Estimates for ideal, clean interfaces

[ML-predicted r2SCAN+rVV10] tetragonal MoB(001)/sillenite-type Bi12SiO20(100) (remark: this method failed a lab check: work of separation): interfacial work of separation = 1.4 J/m²
[ML-predicted r2SCAN+rVV10] cubic SrMg(110)/tetragonal AlGaAs2(100) [zincblende (110)] (remark: this method failed a lab check: work of separation): interfacial work of separation = 1.81 J/m²
[ML-predicted r2SCAN+rVV10] cubic InAs(100)/tetragonal InGaAs2(100) [zincblende (110)]: interfacial work of separation = 1.24 J/m²
[ML-predicted r2SCAN+rVV10] Al3Sc(111) on SrF2(110) (fluorite structure) (remark: this method failed a lab check: a work of adhesion's change between two substrates): interfacial work of separation = 0.5 J/m²
[ML-predicted r2SCAN+rVV10] P2/c YTaO4(11-1) on Fm-3m KCl(110): interfacial work of separation = 0.5 J/m²
[ML-predicted r2SCAN+rVV10] P-3m1 TiS2(0001) on Pnma K2SO4(100): interfacial work of separation = 0.18 J/m²
[ML-predicted r2SCAN+rVV10] Ba(110) on B-ended NbB2(0001) (aluminium diboride structure) (remark: this method has passed no lab check, and failed one on pairs that react): interfacial work of separation = 2.76 J/m²
[ML-predicted r2SCAN+rVV10] cubic Ir(110)/tetragonal MgSiAs2(001) (remark: this method failed a lab check: work of separation): interfacial work of separation = 3.42 J/m²
[ML-predicted r2SCAN+rVV10] defect chalcopyrite ZnAl2Te4(100)/cubic SrF2(110): interfacial work of separation = 0.17 J/m²
[ML-predicted r2SCAN+rVV10] I4/mcm TiSb2(101) on I4/mmm Mn2Au(001): interfacial work of separation = 2.41 J/m²
[ML-predicted r2SCAN+rVV10] Ce(001) on top of IrSi(011) (MnP structure) (remark: this method has passed no lab check, and failed one on pairs that react): interfacial work of separation = 3.73 J/m²
[ML-predicted r2SCAN+rVV10] Y(0001) on top of MoC(10−10) (tungsten carbide structure) (remark: this method has passed no lab check, and failed one on pairs that react): interfacial work of separation = 4.24 J/m²